Formula, Space group, Method, Hole mass (along c) [m_e]
BaSr2La2Tm4O12, Pnma, ML-r2SCAN meta-GGA, 4.0
SnRb2TeO6, #163, ML-r2SCAN+U, 16.8
Mn3Rb2Te4, #72, ML-r2SCAN+rVV10, 4.0
UCs2Br4F2, #12, ML-r2SCAN+U, 13.8
Co3Cd3ErS2Cl3O10, #15, ML-r2SCAN meta-GGA, 4.4
CsAgCd2F6, Fmm2, ML-r2SCAN meta-GGA, 9.4
AgLi2AsSe4, #82, ML-r2SCAN+rVV10, 0.96
Ca3LaRhO6, R-3c, ML-r2SCAN meta-GGA, 3.0
Si6H8N6, #15, ML-r2SCAN+rVV10, 2.75
Cs2HfBrCl5, I4mm, ML-r2SCAN+rVV10, 2.03
UBa2Li2S5, #148, ML-r2SCAN meta-GGA, 6.4
MnLi2GeO4, #31, ML-r2SCAN+U, 18.1
Be2B2O5, #36, ML-r2SCAN meta-GGA, 2.39
ScRbK2Br6, #146, ML-r2SCAN+rVV10, 13.7
BaSbPbO4, #14, ML-r2SCAN meta-GGA, 1.16
Pa2S4Se, #166, ML-r2SCAN meta-GGA, 1.35
TlFrS2, #44, ML-r2SCAN+rVV10, 2.31
Rb2TeI2Br2Cl2, #12, ML-r2SCAN+rVV10, 0.57
In2Sc2SeS3, #156, ML-r2SCAN+rVV10, 0.239
Bi2K4S5, #62, ML-r2SCAN+rVV10, 2.91
Rb3NaMo2O8, P-3m1, ML-r2SCAN meta-GGA, 7.3
TiNpBaO6, #163, ML-r2SCAN meta-GGA, 31
CsK2PS4, P-421c, ML-r2SCAN+rVV10, 3.8
Y3NaSiS7, #173, ML-r2SCAN meta-GGA, 2.77
LiMgSbS4, I-4, ML-r2SCAN meta-GGA, 2.40
AlBiGeSe5, #26, ML-r2SCAN meta-GGA, 1.61
niobium trichloride (NbCl3), #194, ML-r2SCAN meta-GGA, 1.75
VRb2Br6, #71, ML-r2SCAN+U+rVV10, 2.01
Cs5Br4Cl, #139, ML-r2SCAN+rVV10, 6.5
LaHgCsCl6, #2, ML-r2SCAN+rVV10, 12.4
Ba2V4SnO11, P321, ML-r2SCAN+U, 7.7
Ba7SiN6, Pbcn, ML-r2SCAN meta-GGA, 3.9